Machine-learning estimates, not calculations

monoclinic HfO2 [P21/c], Cu on Hf's site next to Sr on Hf's site by ML-estimated HSE06 hybrid DFT => binding energy of the complex for Cu_Hf′ + Sr_Hf′ ⇌ (Cu_Hf-Sr_Hf)′′ (isolated defects minus complex) 1.37 eV
3C-SiC [No. 216], O_i migration, q = -2 by ML-estimated r2SCAN meta-GGA => migration barrier 2.89 eV